At the ML-r2SCAN+rVV10 with HSE06 band edges level, the orthorhombic PtO2(100)/cubic SrSe(100) interface shows a conduction-band edge of PtO2 above that of SrSe of -1.26 eV.
At the ML-r2SCAN+rVV10 with HSE06 band edges level, the tetragonal SrHBr(001)/monoclinic ZnSiO3(100) interface shows a conduction-band edge of SrHBr above that of ZnSiO3 of 0.05 eV.